Crystal & Space group & Case & Functional & Remark & Result \\
\hline
dilanthanum trisulfide & Ia-3 & migration of the La interstitial, ion charge: 3, path: the easiest & ML-HSE06 on a learned potential's paths & - & activation barrier for hopping 1.31 eV \\
silicon monoselenide(011) slab & Pnma & - & ML-r2SCAN & - & ionization energy 4.87 eV \\
Pt(100)/YScO$_{3}$(100) interface & - & - & ML-r²SCAN+rVV10 & this method failed a lab check & work of separation 1.85 J m-2 \\
In0.5Al0.0625Ga0.4375As0.75P0.25/AlAs0.5Sb0.5 on InP(001) & - & - & ML-HSE06 + SOC & this method failed a lab check & CBM of AlAs$_{0.5}$Sb$_{0.5}$ relative to In$_{0.5}$Al$_{0.0625}$Ga$_{0.4375}$As$_{0.75}$P$_{0.25}$ 0.69 eV \\
amorphous Si81B19 oxynitride with 30% N & - & - & ML-r²SCAN+rVV10 & a learned potential made the glass & Young's modulus 99 GPa \\
In$_{0.4375}$Ga$_{0.5625}$Sb/AlSb heterojunction, pseudomorphic on InAs(001) & - & - & ML-HSE06 + SOC & this method failed a lab check & VBM of In$_{0.4375}$Ga$_{0.5625}$Sb relative to AlSb 0.59 eV \\
Cu$_{2}$F$_{20}$H$_{24}$N$_{2}$O$_{14}$(001) slab & P-1 & from the bulk band edges & ML-HSE06 & - & ionization energy 8.82 eV \\
V$_{3}$Sn(111)/In(101) interface & - & - & ML-r²SCAN+rVV10 & this method failed a lab check & work of separation 2.79 J m-2 \\
MoO$_{7}$SbTl & P-1 & - & ML-r²SCAN+rVV10 & - & estimated band-gap energy 1.95 eV \\
BiO$_{19}$Ta$_{7}$(0001) slab & P-6c2 & - & ML-r2SCAN & - & γ$_{surf}$ 1.18 J m-2 \\
Ba$_{2}$BeSb$_{2}$ & Ibam & Ba antisite on the Be site, defect formation energy minimized over growth conditions & ML-r²SCAN+rVV10 with HSE06 band edges & further charges may be stable & midgap formation energy 1.97 eV \\
amorphous Zr38Y31Ti19Si12 oxynitride with 17% N & - & - & ML-r²SCAN+rVV10 & a learned potential made the glass & density 4.85 g/cm^3 \\
La$_{5}$NbS$_{10}$Tl & R3m & As substituting for S & ML-DD-RSH-CAM & further charges may be stable & acceptor ionization energy (0/-1) 0.83 eV \\
KTmS$_{2}$(0001) (R-3m)/rhombohedral Al$_{2}$O$_{3}$(0001) interface & - & - & ML-r²SCAN+rVV10 & this method failed a lab check & work of separation 0.67 J m-2 \\
Al$_{3}$Cr$_{4}$O$_{12}$Ti & R-3 & - & ML-r²SCAN+U & - & G 127 GPa \\
amorphous K7As10Te78Se5 & - & - & ML-r²SCAN with HSE06's shift & a learned potential made the glass; this method failed a lab check & estimated Tauc-plot optical bandgap 0.59 eV \\
trisodium trithioarsenite & P2$_{1}$3 & - & ML-r²SCAN and PBEsol+U & - & electronic dielectric constant 4.60 \\
CuGaMn & P-6m2 & - & ML-r2SCAN & - & estimated band-gap energy 0.00 eV \\
NdO$_{6}$Ra$_{3}$Rh & R-3c & - & ML-r2SCAN & - & electronic dielectric constant 4.84 \\
F$_{8}$K$_{6}$Sr & R-3 & - & ML-HSE06 & - & estimated band-gap energy 8.13 eV \\
elemental phosphorus & Cmce & dilute Co dopant & ML-r²SCAN+rVV10 & - & solution enthalpy referenced to the pure solute element 0.98 eV \\
O$_{4}$Se$_{3}$Sr$_{4}$ & Pm & Cl substituting for O, defect formation energy minimized over growth conditions & ML-r²SCAN with HSE06 band edges & further charges may be stable & midgap formation energy 1.82 eV \\
bcc molybdenum & - & dilute Hf dopant & ML-r2SCAN & - & solution enthalpy referenced to the pure solute element -0.46 eV \\
Ag$_{2}$In$_{2}$Se$_{3}$Te & C2 & - & ML-r2SCAN & - & G 13.4 GPa \\
B$_{6}$V$_{2}$Zr & Cmmm & - & ML-r2SCAN & - & incompressibility 270 GPa \\
GeO$_{5}$PbSr & P-1 & - & ML-HSE06 & - & electronic dielectric constant 3.81 \\
LiZr3Co8 & R3m & (11-20) surface & ML-r2SCAN & - & γ$_{surf}$ 2.28 J m-2 \\
Yb2NaTaO6 & P-1 & - & ML-r2SCAN & - & estimated band-gap energy 0.64 eV \\
Ta$_{0.64}$Ti$_{0.25}$Ge$_{0.11}$O$_{2.32}$ glass & - & - & ML-r²SCAN+rVV10 & a learned potential made the glass & energy of formation ΔE$_{f}$ -2.95 eV per atom \\
NbPt$_{2}$ on top of ZnSe(001) & - & - & ML-r²SCAN with HSE06 band edges & this method failed a lab check & n-SBH 1.33 eV \\
Au$_{3}$Pt$_{3}$Zr$_{2}$ & R32 & - & ML-r2SCAN & - & incompressibility 186 GPa \\
Te2CaSi & Pnma & - & ML-r2SCAN & - & G 14.0 GPa \\